Rough figures, taken from calculations and perturbed at random.

For the $\mathrm{V_{In}}$–$\mathrm{Si_{In}}$ pair in zinc blende indium monophosphide (F$\bar{4}$3m, #216) (remark: Si_In–v_In can rearrange into a lower defect), the transition level below conduction band (0/-1) expected from approximate DFT-HSE06 is 0.85 eV.
For the $\mathrm{H_{i}}$–$\mathrm{Hf_{Al}}$ pair in 2H-aluminium nitride, the transition level below conduction band (+2/0) expected from approximate DFT-HSE06 is 3.70 eV.
For reference, the approximate DFT-HSE06 transition level below conduction band (-2/-3) for a vacancy of Si next to interstitial H in alpha-quartz SiO2 (P3221) (remark: v_Si–H_i(-3) may not be converged) is about 3.83 eV.
The entry for the $\mathrm{V_{Te}}$–$\mathrm{Ga_{Cd}}$ pair in sphalerite-type cadmium(II) telluride records the approximate DFT-HSE06 transition level below conduction band (+3/+1) as 1.36 eV.
Estimated transition level below conduction band (+2/0) for the $\mathrm{C_{N}}$–$\mathrm{B_{Si}}$ pair in sinoite (disilicon dinitride oxide) (remark: B_Si–C_N(+2) has rearranged away from the named sites; the host may rearrange around B_Si–C_N(+2); B_Si–C_N can rearrange into a lower defect) (approximate DFT-HSE06): about 5.98 eV.
We consider the $\mathrm{Li_{Al}}$–$\mathrm{C_{N}}$ pair in w-aluminium nitride (remark: C_N–Li_Al(+2) has rearranged away from the named sites; C_N–Li_Al can rearrange into a lower defect), for which the approximate DFT-HSE06 transition level below conduction band (+2/-1) is 3.2 eV.
Q: What is the approximate DFT-HSE06 transition level below conduction band (+1/0) for $\mathrm{La_{Ca}}$ in fluorite calcium difluoride? A: about 0.85 eV.
Applied to Ge on Si's site next to O on C's site in 4H-SiC (P63mc), approximate DFT-HSE06 gives the transition level below conduction band (+1/0) as about 0.98 eV.
Estimated transition level below conduction band (+2/-1) for the $\mathrm{N_{O}}$–$\mathrm{Hf_{Zr}}$ pair in monoclinic zirconium(IV) oxide (approximate DFT-HSE06): 3.57 eV.
If you need the transition level below conduction band (+2/+1) for N on O's site next to a vacancy of O in hexagonal La2O3 (P-3m1) (remark: a level of N_O–v_O may be missing), approximate DFT-HSE06 gives 3.54 eV.
The approximate DFT-HSE06 number for the transition level below conduction band (+1/-1) of the $\mathrm{V_{S}}$–$\mathrm{Al_{Zn}}$ pair in cubic zinc monosulfide is 0.19 eV.
The approximate DFT-HSE06 data give the transition level below conduction band (+1/0) for the $\mathrm{Li_{Ga}}$–$\mathrm{Fe_{Ga}}$ pair in monoclinic gallium sesquioxide as about 3.12 eV.
Within approximate DFT-HSE06, the transition level below conduction band (+2/0) for S on O's site next to Sn on Zn's site in wurtzite ZnO (P63mc) comes to about -0.1 eV.
